Properties predicted by machine learning for real and hypothetical materials:

crystal & theory & remark & work of separation [J/m²] \\
\hline
Bi2Se3 in bilayer form & ML-r2SCAN+rVV10 & this method failed a lab check & 0.29 \\
Ca3Te2 in bilayer form & ML-r2SCAN+rVV10 & this method failed a lab check & 0.34 \\